Rough figures, taken from calculations and perturbed at random

* C (Fd-3m), O on C's site: approximate hybrid DFT (HSE06) (0/1−) acceptor level above the valence band 3.93 eV
* monoclinic HfO$_{2}$, Cu$_{i}$–Sr$_{Hf}$ center: approximate hybrid DFT (HSE06) (1+/0) donor level above the valence band 1.37 eV
* α-quartz GeO$_{2}$, Si$_{Ge}$–N$_{O}$ center: approximate hybrid DFT (HSE06) (1+/0) donor level above the valence band 1.85 eV
* 2H-MoS2 (P63/mmc), C on S's site next to Ta on Mo's site: approximate hybrid DFT (HSE06) (1−/2−) double acceptor level above the valence band 1.07 eV
* monoclinic ZrO$_{2}$ (No. 14), Sr$_{Zr}$–Nb$_{Zr}$ center: approximate hybrid DFT (HSE06) (1−/2−) double acceptor level above the valence band 4.52 eV
* β-Ga$_{2}$O$_{3}$ (No. 12), F$_{O}$–C$_{O}$ center: approximate hybrid DFT (HSE06) (remark: C_O–F_O(+5) may not be converged; the host may rearrange around C_O–F_O(+3)) (5+/3+) transition level above the valence band 2.31 eV
* cubic Y2O3 (Ia-3), N on O's site next to a vacancy of O: approximate hybrid DFT (HSE06) (remark: N_O–v_O(+6) has rearranged away from the named sites; N_O–v_O(+6) may not be converged; N_O–v_O(+5) may not be converged) (6+/5+) transition level above the valence band 0.03 eV
* InGaZnO4 (P2/m), interstitial F next to interstitial H, an ordered alloy: approximate hybrid DFT (HSE06) (remark: F_i–H_i(+2) is lower with its parts further apart; the host may rearrange around F_i–H_i(+2)) (2+/1+) double donor level above the valence band -0.34 eV
* α-quartz SiO$_{2}$, K$_{i}$–C$_{Si}$ center: approximate hybrid DFT (HSE06) (remark: the host may rearrange around C_Si–K_i(-1)) (0/1−) acceptor level above the valence band 6.13 eV
* 2H-WSe$_{2}$, V$_{W}$: approximate hybrid DFT (HSE06) (0/1−) acceptor level above the valence band 0.44 eV
* hexagonal La$_{2}$O$_{3}$, V$_{O}$–V$_{O}$ center: approximate hybrid DFT (HSE06) (remark: v_O–v_O(+4) may not be converged) (4+/3+) transition level above the valence band 2.71 eV
* 4H-SiC, V$_{Si}$–B$_{Si}$ center: approximate hybrid DFT (HSE06) (remark: B_Si–v_Si can rearrange into a lower defect) (2−/3−) triple acceptor level above the valence band 2.59 eV